Within ML-r2SCAN+U, W2Lu2O9 [P-3m1] is found to have a modulus of elasticity in shear of 34 GPa.
Within ML-r2SCAN+rVV10, melt-quenched amorphous W22Te33Se45 (at.%) (remark: a learned potential made the glass) is found to have a formation energy per atom (E_form) of -0.3 eV per atom.
FeMnMgO4 [Imma] was studied in ML-HSE06, where its high-frequency dielectric constant equals 4.4.
melt-quenched amorphous (SiO2)0.43(MgO)0.407(Y2O3)0.163 was studied in ML-HSE06 (remark: a learned potential made the glass), where its predicted band gap including tail states equals 5.4 eV.
Within ML-HSE06+SOC, a GaAs/HgZnS (43.75% Hg) heterostructure, (110) orientation, at the in-plane lattice constant of GaAs (remark: this method failed a lab check) is found to have a conduction band offset of Hg0.4375Zn0.5625S with respect to GaAs of -0.7 eV.
Within ML-r2SCAN, the Cd2SeTe(110)/YAu interface is found to have an energy per unit interface area of -0.8 J/m2.
Within ML-r2SCAN with HSE06 band edges, the strontium self-interstitial (Sr_i) in Sr2BaO3 [P-3m1] (in the growth that favours it most) (remark: further charges may be stable) is found to have a defect formation energy with E_F halfway between the VBM and CBM of 2.0 eV.
RhInV6O18 [P-1] (at 300 K) was studied in ML-r2SCAN, where its phonon thermal conductivity of the isotopically pure crystal equals 2.5 W m⁻¹ K⁻¹.